Predictions of a model fitted to DFT for possibly hypothetical materials (not first-principles results):

Ca$_{2}$NbN$_{3}$ (space group C2/c), (001) facet / ML-DFT (r2SCAN) / direction-averaged surface stress (tensile positive) 0.91 N/m
Ir$_{5}$In$_{3}$ (space group Cmmm) / ML-DFT (r2SCAN) / Poisson coefficient 0.335
Ba4MgSi2N6 (space group Fddd) / ML-DFT (r2SCAN) / F$_{vib}$(100 K) 60.8 meV per atom
CaY2Al8Te3 (space group Cmmm) / ML-DFT (r2SCAN) / interband ε$_{2}$ at 3 eV 16.4
Hf2In (space group I4/mcm) / ML-DFT (r2SCAN) / predicted E$_{g}$^SOC 0.00 eV
GdZn$_{7}$Cr$_{11}$AlO$_{32}$ (space group Cm) / ML-r2SCAN+U / modulus of elasticity 175 GPa
CaSmPd$_{5}$As$_{2}$ (space group P4/mmm) / ML-DFT (r2SCAN) / solar-weighted absorptance of an optically thick sample 42.0 %
Sr$_{10}$Ca$_{7}$Sc$_{7}$P (space group I4/mmm) / ML-r2SCAN+rVV10 / speed of longitudinal sound waves 3.74 km s⁻¹
Cd$_{2}$SiS$_{4}$ (space group I-42m) / ML-r2SCAN shifted to the HSE06 gap / constringence 18.5
Cu$_{5}$Co$_{2}$O$_{2}$(PO$_{4}$)$_{4}$ (space group C2) / ML-r2SCAN+U / separation between the lowest conduction band and the next one of the same spin 0.04 eV
Sr$_{6}$Mn$_{12}$Ga$_{10}$Sn$_{3}$Pt$_{3}$ (space group R-3m) / ML-DFT (r2SCAN) / interband ε$_{2}$ at 2 eV 17.7
Ta$_{4}$BS$_{5}$ (space group C2/m) / ML-DFT (r2SCAN) / elastic modulus c$_{33}$ 225 GPa
ZnHfO2(OH)2 (space group P2/c) / ML-r2SCAN+D4 / predicted smallest direct gap 4.12 eV
Ta$_{8}$GaGe$_{3}$ (space group R-3m) / ML-DFT (r2SCAN) / calculated density 14.1 g/cc
CsPbSbBr$_{6}$ (space group P312) / ML-DFT (r2SCAN) / non-SOC r2SCAN band gap 3.08 eV
cubic aluminum arsenide (110) on a cubic TiPtGe (100) substrate / ML-r2SCAN+rVV10 with HSE06 band edges / conduction-band offset (AlAs minus TiPtGe) -0.20 eV